Neural-network predictions for known or invented materials (not first-principles results):

With ML-r2SCAN+rVV10, we obtain for Bi3Pt3Ba8 (space group R3) a permittivity at 633 nm (ε2) of 8.9.
Calculations on Ga5Sr (space group P6/mmm) with ML-DFT-r2SCAN yield a permittivity at 633 nm (ε2) of 27.1.
Calculations on Ti4Hf3Sr3S10 (space group Cmcm) with ML-DFT-r2SCAN yield a permittivity at 633 nm (ε2) of 10.2.
Calculations on AlAuNb2 (space group I4/mmm) with ML-DFT-r2SCAN yield a permittivity at 633 nm (ε2) of 20.8.
With ML-DFT-r2SCAN, we obtain for PdCuOs2 (space group P4/mmm) a permittivity at 633 nm (ε2) of 31.9.
Calculations on TiZr6Hg (space group Amm2) with ML-DFT-r2SCAN yield a permittivity at 633 nm (ε2) of 25.8.
Calculations on Pu4Pt2SrBa (space group Amm2) with ML-DFT-r2SCAN yield a permittivity at 633 nm (ε2) of 17.2.
With ML-DFT-r2SCAN, we obtain for Cu2Pd5Fe (space group I4/mmm) a permittivity at 633 nm (ε2) of 24.4.
With ML-DFT-r2SCAN, we obtain for Ni4Pt2Ba3 (space group P31m) a permittivity at 633 nm (ε2) of 14.0.
With ML-DFT-r2SCAN, we obtain for SmAl2VSi2Pd11 (space group P4/mmm) a permittivity at 633 nm (ε2) of 24.7.
With ML-DFT-r2SCAN, we obtain for Cu5PdBaP2 (space group P4/mmm) a permittivity at 633 nm (ε2) of 14.5.
With ML-r2SCAN+rVV10, we obtain for SrBi2Pd3Pt (space group P212121) a permittivity at 633 nm (ε2) of 16.3.
Calculations on Yb3HfO (space group Pm-3m) with ML-DFT-r2SCAN yield a permittivity at 633 nm (ε2) of 15.9.
With ML-DFT-r2SCAN, we obtain for Al12OsY4 (space group Im-3m) a permittivity at 633 nm (ε2) of 20.6.
Calculations on YCaSb10 (space group Pmmm) with ML-DFT-r2SCAN yield a permittivity at 633 nm (ε2) of 28.8.
Calculations on InHgCu2Sc4 (space group R-3m) with ML-DFT-r2SCAN yield a permittivity at 633 nm (ε2) of 13.4.
Calculations on Al3Co3Si4 (space group Im-3m) with ML-DFT-r2SCAN yield a permittivity at 633 nm (ε2) of 16.4.
With ML-DFT-r2SCAN, we obtain for SnCuSb (space group P-6m2) a permittivity at 633 nm (ε2) of 35.9.
Calculations on Rh4AgCaP2 (space group Pmma) with ML-DFT-r2SCAN yield a permittivity at 633 nm (ε2) of 19.0.
Calculations on Ag3Ca2La (space group P4/mmm) with ML-DFT-r2SCAN yield a permittivity at 633 nm (ε2) of 8.9.
With ML-DFT-r2SCAN, we obtain for Mn3ZnTe (space group Pm-3m) a permittivity at 633 nm (ε2) of 18.1.
Calculations on Al2CoSc (space group Cmcm) with ML-DFT-r2SCAN yield a permittivity at 633 nm (ε2) of 19.2.
Calculations on SbTa2Se4 (space group P3m1) with ML-r2SCAN+rVV10 yield a permittivity at 633 nm (ε2) of 8.6.
With ML-DFT-r2SCAN, we obtain for Ag2ScSr2 (space group P4/mbm) a permittivity at 633 nm (ε2) of 11.7.